Surrogate-model predictions

* ordered Hf0.5Zr0.5O2 in Pc, monoclinic, defect pair of boron on the hafnium site and gallium on the zirconium site, ordered alloy structure: ML-estimated HSE06 complex binding energy for (B_Hf–Ga_Zr) (q = -4) from B_Hf (q = -3) + Ga_Zr (q = -1) (isolated defects minus complex) 0.15 eV
* α-quartz silicon dioxide, defect pair of carbon on the silicon site and niobium on the silicon site: estimated HSE06 (remark: shallow levels aren't counted) ε(-/2-) − Ev 7.66 eV
* magnesia (MgO) in Fm-3m, cubic, defect pair of arsenic on the magnesium site and hydrogen in an interstitial position: ML-estimated HSE06 (remark: shallow levels aren't counted) ε(0/-) − Ev 5.41 eV
* BN in P63/mmc, Se migration by the interstitial mechanism, hexagonal, charge 0: ML-r²SCAN migration barrier 0.14 eV
* 2H-tungsten diselenide in P6_3/mmc, hexagonal, defect pair of scandium on the tungsten site and tantalum on the tungsten site: ML-HSE06 complex binding energy for p-type limit, EF = Ev (isolated defects minus complex) 0.61 eV
* 2H-MoS2 in P63/mmc, Hf on Mo's site next to interstitial Na: estimated HSE06 complex binding energy for (Hf_Mo–Na_i) (q = 0) from Hf_Mo (q = -1) + Na_i (q = +1) (isolated defects minus complex) 0.49 eV
* diamond (carbon), defect pair of a substitutional silicon atom and a substitutional tin atom: estimated HSE06 complex binding energy for EF = Ev + Eg/2 (isolated defects minus complex) -3.18 eV
* zinc-blende SiGe in F-43m, P on Si's site next to Sr on Si's site, an ordered alloy: surrogate HSE06 (remark: shallow levels aren't counted) Ec − ε(0/-) 0.61 eV
* cubic scandia in Ia-3, cubic, defect pair of zirconium on the scandium site and lithium in an interstitial position: surrogate HSE06 complex binding energy for (Zr_Sc–Li_i) (q = -1) from Zr_Sc (q = -1) + Li_i (q = 0) (isolated defects minus complex) 0.47 eV
* monoclinic ZrO2 in P21/c, Si on O's site next to interstitial K: ML-estimated HSE06 complex binding energy for (Si_O–K_i) (q = +3) from Si_O (q = +2) + K_i (q = +1) (isolated defects minus complex) 0.07 eV
* monoclinic HfO2 in P21/c, As on Hf's site next to Mg on Hf's site: estimated HSE06 complex binding energy for EF = Ev + Eg/2 (isolated defects minus complex) 0.8 eV
* wurtzite gallium(III) nitride in P6_3mc, hexagonal, defect pair of hydrogen in an interstitial position and oxygen in an interstitial position: ML-HSE06 (remark: shallow levels aren't counted) ε(+/-) − Ev 2.03 eV